According to ML-r2SCAN+rVV10, Zn$_2$Be$_{11}$S$_{12}$ (I-4m2, #119) (calculated at 300 K) has an isotopically pure lattice thermal conductivity of 33 W/(m K).
According to ML-DD-r2SCANH with spin-orbit coupling, K$_3$TaNb$_3$InB$_6$O$_{21}$ (Pm, #6) has an estimated band gap of 4.53 eV.
According to ML-hybrid DFT (HSE06), C$_9$H$_{15}$N$_3$O (F-43m, #216) has a static permittivity of 3.62.
At the ML-r2SCAN+rVV10 level, Ba$_{12}$La$_3$YAs$_4$Se$_{12}$ (P2$_1$/c, #14) shows an estimated band gap of 0.94 eV.
According to ML-GW (G0W0 from r2SCAN), KIO3 (R3m) has an estimated band gap of 4.91 eV.
At the ML-DFT (r2SCAN) level, SrFe$_2$Si$_2$ (I-43m, #217) shows a mean linear thermal expansion at 300 K of 10.9 ppm/K.
At the ML-DFT (r2SCAN) level, hafnium lanthanum silicon oxide glass (La/(Hf+La+Si) = 0.16, Si/(Hf+La+Si) = 0.08) (remark: a learned potential made the glass) shows a static dielectric constant of 18.7.
According to ML-DFT (r2SCAN), Sc2V2NiPt2 (I4) has an estimated band gap of 0.00 eV.
At the ML-HSE06 with spin–orbit coupling level, the interface of Ga$_{0.75}$In$_{0.25}$P with AlSb, pseudomorphic on Ge(001) (remark: this method failed a lab check) shows a hole barrier from the first layer into the second of -1.03 eV.
At the ML-r2SCAN+rVV10 level, the (20-21) surface of Cs3Mo2O7Br (P63/mmc) shows an ionization energy of 5.80 eV.
According to an ML model of the study of a defect (r2SCAN, against HSE06's band edges), the point defect Zr$_{\mathrm{Sn}}$ in Be$_2$SnSiAs$_4$ (I-4, #82) (remark: further charges may be stable) has a defect's formation energy in mid-gap, under the growth that favours it of 1.81 eV.
At the ML-DFT (r2SCAN) level, Pt$_3$CTe (P-3, #147) shows a shear modulus of 27.6 GPa.
According to ML-DFT (r2SCAN), the (10-17) surface of Ga2ZnO (R-3m) has a surface energy of 0.44 J/m2.
According to ML-DFT (r2SCAN), an amorphous SiO$_2$–HfO$_2$ dielectric stack whose Eu–Y–O interlayer contains 3.6×10¹⁴ cations per square centimetre (50% Eu and 50% Y) (remark: a learned potential made the glass; this method failed a lab check; the HfO2 is largely crystalline) has a threshold shift of -0.417 V.
According to ML-DFT (r2SCAN), Ta$_7$Zn$_9$GaCo$_7$Ni$_{10}$ (P3m1, #156) has a plasma frequency of 2.01 eV.
According to ML-r2SCAN with HSE06 band edges, the point defect V$_{\mathrm{O}}$ in ScAl$_3$O$_6$ (P-1, #2) (defect formation energy minimized over growth conditions) (remark: further charges may be stable) has a formation energy with Fermi level in mid gap of 0.57 eV.
At the ML-r2SCAN+rVV10 level, a film of CuZn(110) on CdF$_2$(110) (remark: this method failed a lab check) shows a work of separation of 1.06 J/m².
At the ML-DFT (r2SCAN) level, ScWY (I2$_1$2$_1$2$_1$, #24) shows an estimated band gap of 0.00 eV.
At the ML model of the study of adsorption in HSE06 (starting from r2SCAN's structures) level, the (001) surface plane of Ta$_5$Ti$_6$Zn$_4$Pt$_8$ (Immm, #71) shows an adsorption energy of H by HSE06 of -0.65 eV.
At the ML-r2SCAN with HSE06 band edges level, S on P's site in Ag2P3 (C2/m) (in the growth that favours it most) (remark: further charges may be stable) shows a formation energy with Fermi level in mid gap of 0.99 eV.
At the ML-DFT (r2SCAN) level, glassy Nb–Ga–B (67 at.% Nb, 18 at.% Ga and 15 at.% B) (remark: a learned potential made the glass) shows a formation energy of -0.16 eV/atom.
According to ML-r2SCAN+rVV10 with HSE06 band edges, a film of Pd(001) on rutile-type TiO$_2$(110) has an electron barrier of 0.67 eV.
At the ML-DFT (r2SCAN) level, Ag$_8$Ga$_7$SbSe$_8$S$_8$ (P1, #1) shows a shear modulus of 16.1 GPa.
At the ML-r2SCAN+rVV10 level, R-3m Ba3Nb2O8(01-15) on I-42d CuPN2(101) (remark: this method failed a lab check) shows a work of separation of 1.48 J/m².
At the ML-r2SCAN with hybrid band edges level, InP with an a-Sr$_{0.6}$Zr$_{0.4}$O$_{1.02}$N$_{0.25}$ overlayer (remark: a learned potential made the glass; this method failed a lab check) shows an electron barrier of 1.97 eV.
At the ML-r2SCAN+rVV10 level, MoS$_2$ monolayer/V(110) shows a unrelaxed work of separation of 2.55 J/m².
At the ML-r2SCAN+rVV10 level, the (010) surface of YRe2SiC (Cmcm) shows a surface energy of 2.49 J/m2.
At the ML-r2SCAN+rVV10 with HSE06 band edges level, Cmc2$_1$ MoP$_2$(010)/P2/c ScTaO$_4$(110), fit 2 (remark: this method failed a lab check) shows an electron barrier of 1.86 eV.
At the ML-DFT (r2SCAN) level, KScBi (Immm, #71) shows an energy of formation of -0.58 eV/atom.
At the ML model of a learned potential level, Si-La-O-N glass (cation ratio Si:La = 93:7, N/(N+O) = 0.19) shows a density of 2.73 g/cm³.
At the ML-r2SCAN+rVV10 with HSE06 band edges level, Cmc2$_1$ WP$_2$(010)/Cc Cu$_2$SiSe$_3$(010) (remark: this method failed a lab check) shows an electron barrier of 0.72 eV.
At the ML-DFT (r2SCAN) level, SrMgSn(PO$_4$)$_2$ (P-1, #2) (temperature: 300) shows a mean lattice thermal conductivity with one isotope of each element at 300 K by the Boltzmann equation in r2SCAN of 1.44 W/(m K).